Surrogate-model predictions for known or invented materials:

With ML-DFT (r2SCAN), we obtain for monoclinic YbTaP2 (P2/m) a least unscreened plasma energy over polarisations of 1.8 eV. Calculations on orthorhombic Ba12Mg4Zn3In9 (Cmcm) with ML-DFT (r2SCAN) yield a least unscreened plasma energy over polarisations of 1.0 eV. With ML-DFT (r2SCAN), we obtain for tetragonal SrNiRuGa2 (I-4m2) a least unscreened plasma energy over polarisations of 1.9 eV. With ML-DFT (r2SCAN), we obtain for orthorhombic YAl6Cu6 (Immm) a least unscreened plasma energy over polarisations of 4.8 eV. With ML-DFT (r2SCAN), we obtain for Sr2Pt2Sn3 (C2/m) a least unscreened plasma energy over polarisations of 3.5 eV. With ML-DFT (r2SCAN), we obtain for tetragonal YScNiRu (P4mm) a least unscreened plasma energy over polarisations of 3.5 eV. Calculations on monoclinic YMnBe2RhAu11 (C2/m) with ML-DFT (r2SCAN) yield a least unscreened plasma energy over polarisations of 3.8 eV. Calculations on orthorhombic Sr2NiAuAl4 (Amm2) with ML-DFT (r2SCAN) yield a least unscreened plasma energy over polarisations of 3.5 eV.